Estimated by a model fitted to DFT

According to ML-predicted r2SCAN+rVV10, Pnma PdGe(011) on Pbcn Mo2C(101) has a work of separation of 3.7 J/m². According to ML-predicted r2SCAN+rVV10, I4/mmm MoSi2(110) on P-3m1 SrMg2Sb2(0001) (remark: this method failed a lab check: work of separation) has a work of separation of 1.53 J/m². At the ML-predicted r2SCAN+rVV10 level, Pm-3n Mo3Si(100) on P213 FeSi(100) (remark: this method failed a lab check: work of separation) shows a work of separation of 4.23 J/m². At the ML-predicted r2SCAN+rVV10 level, the monoclinic Nb2Se3(10-1)/cubic ZnSe(110) interface (remark: this method failed a lab check: work of separation) shows a work of separation of 0.32 J/m². According to ML-predicted r2SCAN+rVV10, the hexagonal Ni3N(11-21)/TiSi2(001) [Fddd] interface has a work of separation of 4.22 J/m². According to ML-predicted r2SCAN+rVV10, the cubic YH2(110)/tetragonal MgF2(110) interface (remark: this method failed a lab check: work of separation) has a work of separation of 0.96 J/m². At the ML-predicted r2SCAN+rVV10 level, the cubic MgPd(100)/MAX-phase V2GaC(10-10) interface shows a work of separation of 2.12 J/m². At the ML-predicted r2SCAN+rVV10 level, the Pu2C3-type Y2C3(100)/cubic BaSnO3(100) interface (remark: this method failed a lab check: work of separation) shows a work of separation of 3.12 J/m². At the ML-predicted r2SCAN+rVV10 level, the hexagonal Ru(10-10)/monoclinic NbSb2(20-1) interface shows a work of separation of 3.23 J/m². According to ML-predicted r2SCAN+rVV10, the D022 NbGa3(112)/rhombohedral Sb2Te3(0001) interface (remark: this method failed a lab check: work of separation) has a work of separation of 0.84 J/m². According to ML-predicted r2SCAN+rVV10, the orthorhombic SiS2(010)/tetragonal Rb2HgO2(101) interface has a work of separation of 0.17 J/m². At the ML-predicted r2SCAN+rVV10 level, the cubic Sc3InN(110)/hexagonal WS2(0001) interface (remark: this method failed a lab check: work of separation) shows a work of separation of 1.22 J/m².